- Br10Fe4Na4O (C2/c): ML-r²SCAN predicted band gap 1.14 eV